Values estimated by a neural network for possibly hypothetical materials

With ML-DFT-r2SCAN, we obtain for VCeCsO5 (C2/c) a hole effective mass of 2.8 m0.
With ML-DFT-r2SCAN, we obtain for CuFrTe3Se (P212121) a hole effective mass of 2.0 m0.
With ML-r2SCAN+rVV10, we obtain for CdCaBaAs2 (Cmc21) a hole effective mass of 0.4 m0.
Calculations on AlPoI (Pmn21) with ML-r2SCAN+rVV10 yield a hole effective mass of 0.7 m0.
Calculations on CrKRb2I6 (Fm-3m) with ML-r2SCAN+U+rVV10 yield a hole effective mass of 1.2 m0.
Calculations on SrCrTeO6 (C2) with ML-r2SCAN+U yield a hole effective mass of 10 m0.
Calculations on YNi4Sb2RhO12 (R3) with ML-r2SCAN+U yield a hole effective mass of 8 m0.
Calculations on Ca4LiNaSb2O2 (Pmm2) with ML-r2SCAN+rVV10 yield a hole effective mass of 0.30 m0.
Calculations on Ca3BaF8 (Pm-3m) with ML-DFT-r2SCAN yield a hole effective mass of 3.0 m0.
Calculations on SnRbCsSe2 (C2/m) with ML-r2SCAN+rVV10 yield a hole effective mass of 2.4 m0.
Calculations on HgZnSiSe4 (I-4) with ML-DFT-r2SCAN yield a hole effective mass of 0.9 m0.
Calculations on InP2O2N3 (Cm) with ML-DFT-r2SCAN yield a hole effective mass of 1.7 m0.
With ML-DFT-r2SCAN, we obtain for Sm10S19 (P42/n) a hole effective mass of 1.5 m0.
Calculations on ScBiTe3 (Pnma) with ML-r2SCAN+rVV10 yield a hole effective mass of 0.8 m0.
With ML-r2SCAN+rVV10, we obtain for AgYCaTe3 (P21/m) a hole effective mass of 0.5 m0.
With ML-r2SCAN+rVV10, we obtain for C12H8IN3 (P-1) a hole effective mass of 6 m0.